Machine-learning estimates, not calculations

{"compound": "R-3m RbNdO2(0001)/P63mc ZnS(10-10) [4H polytype] junction", "method": "surrogate r²SCAN+rVV10", "ideal work of separation (W_sep) [J/m2]": 0.46}
{"compound": "B-terminated aluminium diboride-type ZrB2(0001)–Ta(110) interface", "method": "surrogate r²SCAN+rVV10", "remark": "this method has passed no lab check, and failed one on pairs that react", "separation work [J/m2]": 7.47}
{"compound": "Fm-3m Cu(100) on F-43m GaP(100)", "method": "surrogate r²SCAN+rVV10", "remark": "this method failed a lab check: work of separation", "ideal work of separation (W_sep) [J/m2]": 2.4}
{"compound": "R-3c Ni3C(11-23)/Fdd2 Ag2O3(010) junction", "method": "surrogate r²SCAN+rVV10", "remark": "this method failed a lab check: work of separation", "ideal work of separation (W_sep) [J/m2]": 4.56}
{"compound": "Pm-3m LaPb3(110)/Im-3m Na(110) junction", "method": "surrogate r²SCAN+rVV10", "ideal work of separation (W_sep) [J/m2]": 0.96}
{"compound": "Pm-3m LaPd3(110)/Pm-3m Ti3AlC(110) junction", "method": "surrogate r²SCAN+rVV10", "ideal work of separation (W_sep) [J/m2]": 4.78}
{"compound": "Pnnm Pd2B(101)/P63/mmc Hf(10-10) junction", "method": "surrogate r²SCAN+rVV10", "ideal work of separation (W_sep) [J/m2]": 4.58}
{"compound": "Fm-3m Co2MnGe(110) on Pm-3m NbO(100)", "method": "surrogate r²SCAN+rVV10", "ideal work of separation (W_sep) [J/m2]": 4.14}
{"compound": "rutile-type MgF2(110)–Au(001) interface", "method": "surrogate r²SCAN+rVV10", "remark": "this method failed a lab check: a work of adhesion's change between two substrates", "separation work [J/m2]": 0.53}
{"compound": "P-3m1 NiTe2(0001)/I4/mcm Fe2B(101) junction", "method": "surrogate r²SCAN+rVV10", "ideal work of separation (W_sep) [J/m2]": 1.87}
{"compound": "I4/mcm CuAl2(101)/P-31c Ti6O(10-10) junction", "method": "surrogate r²SCAN+rVV10", "ideal work of separation (W_sep) [J/m2]": 3.86}
{"compound": "R-3m NaInSe2(11-20)/Fm-3m ScN(100) junction", "method": "surrogate r²SCAN+rVV10", "ideal work of separation (W_sep) [J/m2]": 0.52}
{"compound": "Fm-3m TiC(100)/Fdd2 Ba3P4(110) junction", "method": "surrogate r²SCAN+rVV10", "remark": "this method failed a lab check: work of separation", "ideal work of separation (W_sep) [J/m2]": 0.97}
{"compound": "I41/amd YSi2(103) on Pnnm CuSe2(001)", "method": "surrogate r²SCAN+rVV10", "ideal work of separation (W_sep) [J/m2]": 1.42}
{"compound": "Pm-3m ScPt(111)/Pm-3m LuMg(111) junction", "method": "surrogate r²SCAN+rVV10", "ideal work of separation (W_sep) [J/m2]": 3.54}
{"compound": "Fm-3m HfN(100) on I4/m Ta4N5(001)", "method": "surrogate r²SCAN+rVV10", "ideal work of separation (W_sep) [J/m2]": 4.6}
{"compound": "GeO2(0001) (quartz type)–Ca(111) interface", "method": "surrogate r²SCAN+rVV10", "remark": "this method failed a lab check: a work of adhesion's change between two substrates", "separation work [J/m2]": 1.67}
{"compound": "Pnma CoB(110)/Pm-3m NiAl(110) junction", "method": "surrogate r²SCAN+rVV10", "ideal work of separation (W_sep) [J/m2]": 4.21}
{"compound": "Pm-3m PdCu3(110) on I4/mmm TiAl3(112)", "method": "surrogate r²SCAN+rVV10", "ideal work of separation (W_sep) [J/m2]": 3.72}
{"compound": "P63/mmc Dy(0001)/R-3m B6P(01-12) junction", "method": "surrogate r²SCAN+rVV10", "remark": "this method failed a lab check: work of separation", "ideal work of separation (W_sep) [J/m2]": 3.84}
{"compound": "Pm-3m SrHg(111)/P63/mmc TaS2(0001) junction", "method": "surrogate r²SCAN+rVV10", "ideal work of separation (W_sep) [J/m2]": 1.83}
{"compound": "Fddd Sc2Se3(001) on I-42d CuInS2(110)", "method": "surrogate r²SCAN+rVV10", "ideal work of separation (W_sep) [J/m2]": 1.18}
{"compound": "Im-3m Na(110)/Fm-3m TaC(100) junction", "method": "surrogate r²SCAN+rVV10", "ideal work of separation (W_sep) [J/m2]": 1.01}
{"compound": "P6/mmm NbAu2(11-20)/P63/mmc LaSeF(10-10) junction", "method": "surrogate r²SCAN+rVV10", "remark": "this method failed a lab check: work of separation", "ideal work of separation (W_sep) [J/m2]": 0.98}
{"compound": "antifluorite-type Na2O(110)–Pd(111) interface", "method": "surrogate r²SCAN+rVV10", "remark": "this method failed a lab check: a work of adhesion's change between two substrates", "separation work [J/m2]": 1.24}
{"compound": "Im-3m Nb(111)/F-43m BeTe(111)B junction", "method": "surrogate r²SCAN+rVV10", "remark": "this method failed a lab check: work of separation", "ideal work of separation (W_sep) [J/m2]": 2.36}
{"compound": "Al(111) on AlF3(10−10) (rhombohedral trifluoride structure)", "method": "surrogate r²SCAN+rVV10", "remark": "this method failed a lab check: a work of adhesion's change between two substrates", "separation work [J/m2]": 0.29}
{"compound": "Fm-3m VH2(111)/R-3m B6As(0001) junction", "method": "surrogate r²SCAN+rVV10", "remark": "this method failed a lab check: work of separation", "ideal work of separation (W_sep) [J/m2]": 3.04}
{"compound": "P63/mcm Hf5Ge3(10-10)/Pnma SrRuO3(010) junction", "method": "surrogate r²SCAN+rVV10", "ideal work of separation (W_sep) [J/m2]": 4.92}
{"compound": "P-3m1 PtSe2(0001)/P63mc GaN(10-10) junction", "method": "surrogate r²SCAN+rVV10", "remark": "this method failed a lab check: work of separation", "ideal work of separation (W_sep) [J/m2]": 0.53}
{"compound": "pseudobrookite-type Ta3N5(110)–NiAl(110) interface", "method": "surrogate r²SCAN+rVV10", "remark": "this method failed its lab check", "separation work [J/m2]": 1.34}
{"compound": "Pm-3m ErMg(111)/Fm-3m Li2Te(111) junction", "method": "surrogate r²SCAN+rVV10", "remark": "this method failed a lab check: work of separation", "ideal work of separation (W_sep) [J/m2]": 0.93}